Q: What does ML-r2SCAN give for La3Mg3Cu3SiAg2 [P-62m]?
A: The bulk over shear modulus is 2.8.

Q: What does ML-r2SCAN give for Sr2Al9Si2Ni2Rh3 [Imma]?
A: The bulk over shear modulus is 1.6.

Task: estimate the ML-r2SCAN result for ordered GaSn0.5Ge2.5 [P-42m].
Answer: bulk over shear modulus 1.5

Q: What does ML-r2SCAN give for Ca3Rh2IrSn3 [P-62m]?
A: The bulk over shear modulus is 2.6.

Task: estimate the ML-r2SCAN result for Sc2MnB2 [P4/mbm].
Answer: bulk over shear modulus 1.19

Q: What does ML-r2SCAN give for NbTi3C4 [Cmmm]?
A: The bulk over shear modulus is 1.3.

Task: estimate the ML-r2SCAN result for Pt2Ta3 [I4/mmm].
Answer: bulk over shear modulus 2.9

Q: What does ML-r2SCAN give for IrPbAsO [P4/nmm]?
A: The bulk over shear modulus is 2.2.